# Estimates from a network trained on simulations for real and hypothetical materials

| crystal | space group | functional | predicted band gap [eV] |
|---|---|---|---|
| MnTeN | P1, #1 | ML-DFT (r2SCAN) | 0.00 |
| V2PtSrO8 | P-3m1, #164 | ML-DFT (r2SCAN) | 2.19 |